TiSi2(111) [Fddd] on top of SnO2(100) [P42/mnm]
functional: ML-r2SCAN+rVV10
remark: this method failed a lab check
work of separation: 1.91 J/m²

Sm2O2Se(01-11) [P-3m1]/LaCuOSe(102) [P4/nmm] stack
functional: ML-r2SCAN+rVV10 with HSE06 band edges
remark: 4f levels left out
valence offset (film less substrate): -0.68 eV

triclinic GdIn13Se21 (P1), Va_{Gd} center
functional: ML-HSE06
remark: further charges may be stable
transition level above valence band (0/-1): 0.68 eV

monoclinic Mg(ClO4)2 (magnesium perchlorate) (P21/c)
functional: ML-r²SCAN
mean lattice thermal conductivity with one isotope of each element at 300 K by the Boltzmann equation in r2SCAN: 2.00 W/(m K)

Pb on Cd2SeTe(110)
functional: ML-r²SCAN
interface energy: 0.28 J/m²

monoclinic NbSN (C2/m), Va_{N} center, in the growth limit that most favours this defect
functional: ML-r2SCAN with HSE06 band edges
remark: further charges may be stable
formation energy with Fermi level in mid gap: 0.45 eV

TaO2(100) [P42/mnm]/BeS(110) [F-43m] contact
functional: ML-r2SCAN+rVV10 with HSE06 band edges
remark: this method failed a lab check
electron barrier: 1.70 eV

orthorhombic Hg4Sn5Te4S5 (C222)
functional: ML-r2SCAN+rVV10
bulk modulus: 30.5 GPa

trigonal Sb7Te (P3m1)
functional: ML-r2SCAN+rVV10
energy of formation: 0.02 eV per atom

a-SbTaO5/Si heterojunction
functional: ML-r2SCAN with hybrid band edges
remark: a learned potential made the glass; this method failed a lab check
electron barrier: 0.52 eV

monoclinic CaIr2P2 (C2/m)
functional: ML-r²SCAN
shear modulus: 63 GPa

InAs0.1875P0.8125/In0.875Ga0.125As on InP(001)
functional: ML-HSE06 + spin-orbit coupling
remark: this method failed a lab check
hole barrier from the first layer into the second: -0.43 eV

Ti3SiB4 (Pmmm), (101) surface
functional: ML-r²SCAN
work function: 4.18 eV

Zn6BiPdAu4 (C2/m), Pd migration by the vacancy mechanism, path: the easiest
functional: ML-r2SCAN on a learned potential's paths
migration barrier: 1.61 eV

monoclinic FeAsF (P2/m)
functional: ML-HSE06
predicted band gap: 0.00 eV

SiB4CP4 (Cm), Al on C's site
functional: ML-DD-RSH-CAM
remark: further charges may be stable
transition level above valence band (+1/0): 0.53 eV

Al0.0625Ga0.9375As0.8125P0.1875/In0.4375Al0.1875Ga0.375As on GaAs(001)
functional: ML-HSE06 + spin-orbit coupling
remark: this method failed a lab check
electron barrier from the first layer into the second: -0.30 eV

Fm-3m Pb(110) on P63/mmc LiNbO2(0001)
functional: ML-r2SCAN+rVV10 with HSE06 band edges
remark: this method failed a lab check
electron barrier: 2.19 eV

Ir(111) on BeO(11−20) (wurtzite structure)
functional: ML-r2SCAN+rVV10
remark: this method failed a lab check
work of separation: 0.78 J/m²

rhombohedral Hf2ON(10-10) slab (R-3m)
functional: ML-RPBE
adsorption energy of H by RPBE: -0.71 eV

trigonal Cs2RbI3 (P-3m1)
functional: ML-r2SCAN+rVV10
bulk modulus: 11.5 GPa

monoclinic (NF3)2·HF (C2)
functional: ML-r2SCAN+rVV10
energy of formation: -0.72 eV per atom

HfO2(111) [Fm-3m] on top of PbPo(100) [Fm-3m]
functional: ML-r2SCAN+rVV10
remark: this method failed a lab check
work of separation: 0.40 J/m²

Ni2IrGe (P4/mmm)
functional: ML-r²SCAN
shear modulus: 106 GPa